Rough figures, taken from calculations and perturbed at random

1. hexagonal boron nitride, C on the B site paired with O on the N site: approximate DFT-HSE06 transition level above valence band (+1/0) 2.54 eV
2. cassiterite (tin dioxide), Sb on the Sn site paired with a vacant Sn site: approximate DFT-HSE06 (remark: Sb_Sn–v_Sn can rearrange into a lower defect; v_Sn(-4) may not be converged; v_Sn can rearrange into a lower defect) binding energy (positive if they attract) (Fermi level at the conduction band's bottom) 1.66 eV
3. monoclinic hafnium oxide (P21/c), Nb on the Hf site paired with Si on the Hf site: approximate DFT-HSE06 binding energy (positive if they attract) (Nb_Hf(+1) + Si_Hf(0) → Nb_Hf–Si_Hf(+1)) 0.69 eV
4. rutile titanium dioxide (P42/mnm), Al on the Ti site paired with Mg on the Ti site: approximate DFT-HSE06 (remark: sensitive to the host's soft mode) binding energy (positive if they attract) (Al_Ti(0) + Mg_Ti(0) → Al_Ti–Mg_Ti(0)) 0.84 eV